Estimates for ideal, clean interfaces

crystal	functional	remark	result
Y₃TaO₇(100) (C222₁) on Sc₄C₃(110) (I4̄3d)	surrogate r²SCAN+rVV10	-	ideal work of separation (W_sep) 2.81 J m-2
Pm-3m NbIr3(111) on Pm-3m ZrIr3(111)	surrogate r²SCAN+rVV10	-	ideal work of separation (W_sep) 6.25 J m-2
ZnIn₂Se₄(100) (I4̄) on LiF(100) (Fm3̄m)	surrogate r²SCAN+rVV10	-	ideal work of separation (W_sep) 0.12 J m-2
Ti₃Al(101̄0) (P6₃/mmc) on SrAgP(101̄4) (P6₃/mmc)	surrogate r²SCAN+rVV10	this method failed a lab check: work of separation	ideal work of separation (W_sep) 2.15 J m-2
R-3 NaBiO3(0001) on P63mc BeO(0001)A	surrogate r²SCAN+rVV10	-	ideal work of separation (W_sep) 1.47 J m-2
TiW(100) (Fd3̄m) [bcc (100)] on Cu(110) (Fm3̄m)	surrogate r²SCAN+rVV10	-	ideal work of separation (W_sep) 3.8 J m-2
KCuO₂(010) (Cmcm) on Na₂O(111) (Fm3̄m)	surrogate r²SCAN+rVV10	-	ideal work of separation (W_sep) 0.53 J m-2
Au(110) (Fm3̄m) on CsAuCl₃(112) (I4/mmm)	surrogate r²SCAN+rVV10	this method failed a lab check: work of separation	ideal work of separation (W_sep) 0.68 J m-2
LaPd₃(100) (Pm3̄m) on BiInO₃(110) (Pna2₁)	surrogate r²SCAN+rVV10	this method failed a lab check: work of separation	ideal work of separation (W_sep) 1.59 J m-2
CoSn(0001) (P6/mmm) on Nb₅Te₄(110) (I4/m)	surrogate r²SCAN+rVV10	-	ideal work of separation (W_sep) 1.67 J m-2
NbGe₂(0001) (P6₂22) on MoGe₂(100) (Pnma)	surrogate r²SCAN+rVV10	-	ideal work of separation (W_sep) 2.59 J m-2
LaB₆(111) (Pm3̄m) on Cu₂O(111) (Pn3̄m)	surrogate r²SCAN+rVV10	this method failed a lab check: work of separation	ideal work of separation (W_sep) 1.98 J m-2
Ca(111) (Fm3̄m) on LaRh(010) (Cmcm)	surrogate r²SCAN+rVV10	-	ideal work of separation (W_sep) 1.11 J m-2
La(001)/TaSi₂(0001) interface	surrogate r²SCAN+rVV10	this method has passed no lab check, and failed one on pairs that react	separation work 2.82 J m-2
P63/mmc Ti(0001) on P4/mmm NbRu(110)	surrogate r²SCAN+rVV10	-	ideal work of separation (W_sep) 4.9 J m-2
Cu₃Au(111) (Pm3̄m) on Ir(111) (Fm3̄m)	surrogate r²SCAN+rVV10	-	ideal work of separation (W_sep) 4.27 J m-2
MnPd(110) (P4/mmm) on ZrGe₂(010) (Cmcm)	surrogate r²SCAN+rVV10	-	ideal work of separation (W_sep) 2.95 J m-2
CuGaSe₂(110) (I4̄2d) on NaI(110) (Fm3̄m)	surrogate r²SCAN+rVV10	-	ideal work of separation (W_sep) 0.25 J m-2
Re(0001) (P6₃/mmc) on V₂MoO₈(010) (Cmm2)	surrogate r²SCAN+rVV10	this method failed a lab check: work of separation	ideal work of separation (W_sep) 2.53 J m-2
I4/mmm In(110) on P42/mmc PtS(101)	surrogate r²SCAN+rVV10	this method failed a lab check: work of separation	ideal work of separation (W_sep) 1.64 J m-2
Li(110)/Ta₂C(011̄2) interface	surrogate r²SCAN+rVV10	this method has passed no lab check, and failed one on pairs that react	separation work 2.26 J m-2
LaH₂(110) (Fm3̄m) on GaP(110) (F4̄3m)	surrogate r²SCAN+rVV10	this method failed a lab check: work of separation	ideal work of separation (W_sep) 1.85 J m-2
ThRh₃(111) (Pm3̄m) on V(100) (Im3̄m)	surrogate r²SCAN+rVV10	-	ideal work of separation (W_sep) 4.39 J m-2
ZrB₂(101̄1) (P6/mmm) on ErMg(111) (Pm3̄m)	surrogate r²SCAN+rVV10	-	ideal work of separation (W_sep) 3.01 J m-2
Pm-3m ScRh3(100) on Fm-3m Co(100)	surrogate r²SCAN+rVV10	-	ideal work of separation (W_sep) 4.45 J m-2
Y₃Ge₅(001) (Fdd2) on Ti₈C₅(011̄2) (R3̄m)	surrogate r²SCAN+rVV10	-	ideal work of separation (W_sep) 2.36 J m-2
Ta(100) (Im3̄m) on ScPd₃(100) (Pm3̄m)	surrogate r²SCAN+rVV10	-	ideal work of separation (W_sep) 4.31 J m-2
InGaN₂(100) (Pmc2₁) [wurtzite (11-20)] on MgGeAs₂(100) (I4̄2d)	surrogate r²SCAN+rVV10	-	ideal work of separation (W_sep) 1.78 J m-2
Ti₅Se₄(100) (I4/m) on BeS(110) (F4̄3m)	surrogate r²SCAN+rVV10	this method failed a lab check: work of separation	ideal work of separation (W_sep) 0.84 J m-2
Al(001) on TiO2(001) (brookite structure)	surrogate r²SCAN+rVV10	this method failed a lab check: a work of adhesion's change between two substrates	separation work 1.32 J m-2
YGe(111) (Cmcm) on Hf₂N₂S(011̄1) (P3̄m1)	surrogate r²SCAN+rVV10	this method failed a lab check: work of separation	ideal work of separation (W_sep) 1.2 J m-2
TiH₂(101) (I4/mmm) on Ca₂SiO₄(110) (Pnma)	surrogate r²SCAN+rVV10	this method failed a lab check: work of separation	ideal work of separation (W_sep) 0.29 J m-2